{"formula": "Ca2 Ni3 Pd1 Si4", "sg": "#115", "xc": "ML-r2SCAN", "interband imaginary permittivity ε″ at 3 eV": 6.96}